Predictions of a model fitted to DFT for materials that may not exist.

film of Pd3Nb on a-Al2O3 by ML-r²SCAN (remark: a learned potential made the glass; this method failed a lab check) → Φ_m,eff 4.60 eV
film of LiI (100) on GaAs (110) by ML-r2SCAN+rVV10 with HSE06 band edges → hole barrier from the film into the substrate -1.48 eV
AgIn5Ga4 in P4/mmm, no. 123, (113)-oriented surface by ML-r²SCAN → ΔE_NH3* (r2SCAN) -0.41 eV
ordered Zr0.25Ti0.75CuSi2 in R-3m, no. 166, copper vacancy migration, path: the easiest by ML-r2SCAN on a learned potential's paths → migration energy 1.18 eV